Surrogate-model predictions

ZrO2 in P42/nmc, Ni migration by the interstitial mechanism, tetragonal, charge 0 / ML-estimated r2SCAN / energy barrier for diffusion (excluding formation) 1.27 eV
Y3Al5O12 in Ia-3d, bromine migration by the interstitial mechanism, garnet, charge -1 / ML-r2SCAN / energy barrier for diffusion (excluding formation) 1.1 eV